ML-r²SCAN predicts that Na2Th6InRu6 (I4/mmm) has a Re ε_r at 633 nm wavelength of 4.

ML-r2SCAN+rVV10 gives Zn (0001) on top of anti-anatase-type Mo2N (001) an interfacial separation of 2.2 Å.